# ML estimates for possibly hypothetical materials (not simulated directly)

According to ML-r2SCAN+rVV10, hexagonal Sr$_5$Te$_3$ in P6$_3$/mcm has a heat capacity per unit mass at constant volume and 298 K of 0.240 kJ/(kg K). According to ML-r2SCAN+rVV10, AgZn2AlTe4 in I-42m has a heat capacity per unit mass at constant volume and 298 K of 0.245 kJ/(kg K). At the ML-r2SCAN+rVV10 level, monoclinic Y$_4$Te$_2$CO$_4$ in C2/m shows a heat capacity per unit mass at constant volume and 298 K of 0.332 kJ/(kg K). According to ML-DFT-r2SCAN, triclinic Zn$_3$ScCa$_9$N$_9$ in P$\bar{1}$ has a heat capacity per unit mass at constant volume and 298 K of 0.629 kJ/(kg K). At the ML-r2SCAN+U level, Sr3YCoO6 in R-3c shows a heat capacity per unit mass at constant volume and 298 K of 0.442 kJ/(kg K). At the ML-r2SCAN+rVV10 level, GaSnTaO6 in P21/c shows a heat capacity per unit mass at constant volume and 298 K of 0.357 kJ/(kg K). At the ML-DFT-r2SCAN level, orthorhombic NiTcSi$_2$ in Ibam shows a heat capacity per unit mass at constant volume and 298 K of 0.403 kJ/(kg K). According to ML-DFT-r2SCAN, tetragonal BeCdSe$_2$ in I$\bar{4}$2d has a heat capacity per unit mass at constant volume and 298 K of 0.316 kJ/(kg K). At the ML-DFT-r2SCAN level, Hf6CoGeSb in P-6 shows a heat capacity per unit mass at constant volume and 298 K of 0.163 kJ/(kg K). At the ML-DFT-r2SCAN level, tetragonal Sr$_5$As$_2$OS in P4/mmm shows a heat capacity per unit mass at constant volume and 298 K of 0.333 kJ/(kg K). According to ML-r2SCAN+rVV10, tetragonal Al$_2$InAs$_3$ in I$\bar{4}$2d has a heat capacity per unit mass at constant volume and 298 K of 0.343 kJ/(kg K). At the ML-DFT-r2SCAN level, hexagonal Ca$_7$H$_{12}$Br$_2$ in P$\bar{6}$ shows a heat capacity per unit mass at constant volume and 298 K of 0.658 kJ/(kg K). According to ML-r2SCAN+U, orthorhombic MnCdMg$_{14}$O$_{16}$ in Pmmm has a heat capacity per unit mass at constant volume and 298 K of 0.792 kJ/(kg K). According to ML-DFT-r2SCAN, orthorhombic SnGaCuS$_4$ in Imma has a heat capacity per unit mass at constant volume and 298 K of 0.417 kJ/(kg K). According to ML-r2SCAN+U, rhombohedral SnTi$_2$ZnO$_6$ in R3 has a heat capacity per unit mass at constant volume and 298 K of 0.526 kJ/(kg K). At the ML-DFT-r2SCAN level, monoclinic Rh$_3$Ca$_2$O$_8$ in C2/m shows a heat capacity per unit mass at constant volume and 298 K of 0.479 kJ/(kg K). According to ML-r2SCAN+rVV10, monoclinic RbCs$_2$BP$_2$ in C2/m has a heat capacity per unit mass at constant volume and 298 K of 0.316 kJ/(kg K). At the ML-r2SCAN+U level, HgFe2F6 in P-421m shows a heat capacity per unit mass at constant volume and 298 K of 0.465 kJ/(kg K). At the ML-DFT-r2SCAN level, cubic Co$_{20}$Ta$_3$B$_6$ in Fm$\bar{3}$m shows a heat capacity per unit mass at constant volume and 298 K of 0.342 kJ/(kg K). At the ML-r2SCAN+U+rVV10 level, monoclinic Mn$_4$GeH$_2$Cl$_{14}$ in Cc shows a heat capacity per unit mass at constant volume and 298 K of 0.586 kJ/(kg K). According to ML-r2SCAN+rVV10, triclinic Au$_2$BiCuS$_4$ in P$\bar{1}$ has a heat capacity per unit mass at constant volume and 298 K of 0.229 kJ/(kg K). At the ML-DFT-r2SCAN level, La5Sn2O12 in C2/m shows a heat capacity per unit mass at constant volume and 298 K of 0.355 kJ/(kg K). At the ML-r2SCAN+rVV10 level, trigonal K$_2$B$_3$C$_3$ in P321 shows a heat capacity per unit mass at constant volume and 298 K of 0.824 kJ/(kg K). According to ML-DFT-r2SCAN, NdRuSn<sub>3</sub> in #107 has a heat capacity per unit mass at constant volume and 298 K of 0.200 kJ/(kg K). At the ML-DFT-r2SCAN level, LaNdYAuO6 in P-1 shows a heat capacity per unit mass at constant volume and 298 K of 0.309 kJ/(kg K). According to ML-r2SCAN+rVV10, Li2NaRhCl6 in P-3m1 has a heat capacity per unit mass at constant volume and 298 K of 0.661 kJ/(kg K). At the ML-DFT-r2SCAN level, hexagonal AlBeTa in P6$_3$/mmc shows a heat capacity per unit mass at constant volume and 298 K of 0.273 kJ/(kg K). At the ML-DFT-r2SCAN level, post-titanite CaGe$_2$O$_5$ shows a heat capacity per unit mass at constant volume and 298 K of 0.542 kJ/(kg K). According to ML-DFT-r2SCAN, Rb2Ba3GaTa3O13 in Pc has a heat capacity per unit mass at constant volume and 298 K of 0.318 kJ/(kg K). According to ML-r2SCAN+U, triclinic V$_4$Zn$_3$CaO$_{12}$ in P1 has a heat capacity per unit mass at constant volume and 298 K of 0.606 kJ/(kg K). At the ML-DFT-r2SCAN level, Cs4Cu12Sn5Te6S10 in Pnma shows a heat capacity per unit mass at constant volume and 298 K of 0.294 kJ/(kg K). At the ML-DFT-r2SCAN level, hexagonal TlMnNd$_3$S$_7$ in P6$_3$ shows a heat capacity per unit mass at constant volume and 298 K of 0.305 kJ/(kg K).